Properties predicted by machine learning for real and hypothetical materials.

| Crystal | Symmetry | Theory | Onset of direct absorption at 1 per μm [eV] |
|---|---|---|---|
| C6H20WSn2O12 | P-1 | ML-r2SCAN+U+rVV10 shifted to the HSE06 gap | 4.86 |
| C11H19NO8 | P21 | ML-r2SCAN+rVV10 shifted to the HSE06 gap | 5.06 |